{"compound": "double perovskite NaBa2IO6", "system": "calculated at 300 K", "method": "ML-r²SCAN", "lattice thermal conductivity κ_pure of isotopically pure material [W/(m K)]": 3.4}
{"compound": "HgIr2S4", "space_group": "Fd-3m", "method": "ML-r2SCAN+rVV10", "average LTC at room temperature excluding isotope scattering, from r2SCAN Boltzmann transport calculations [W/(m K)]": 8.0}
{"compound": "Y9Fe2SiBi3S23", "space_group": "P213", "system": "calculated at 300 K", "method": "ML-r²SCAN", "lattice thermal conductivity κ_pure of isotopically pure material [W/(m K)]": 0.71}
{"compound": "Y14Mg7MnV11O47", "space_group": "P213", "system": "at 300 K", "method": "ML-r2SCAN+U", "lattice thermal conductivity κ_pure of isotopically pure material [W/(m K)]": 4.5}
{"compound": "Rb3TlV2O8", "space_group": "P-3m1", "system": "at 300 K", "method": "ML-r²SCAN", "lattice thermal conductivity κ_pure of isotopically pure material [W/(m K)]": 0.87}
{"compound": "lead pyrotantalate (Pb2Ta2O7)", "space_group": "Fd-3m", "system": "calculated at 300 K", "method": "ML-r²SCAN", "lattice thermal conductivity κ_pure of isotopically pure material [W/(m K)]": 1.52}
{"compound": "MgSiSb2", "space_group": "I-42d", "system": "calculated at 300 K", "method": "ML-r2SCAN+rVV10", "lattice thermal conductivity κ_pure of isotopically pure material [W/(m K)]": 11.5}
{"compound": "SmYO3", "space_group": "Pnma", "system": "calculated at 300 K", "method": "ML-r²SCAN", "lattice thermal conductivity κ_pure of isotopically pure material [W/(m K)]": 1.75}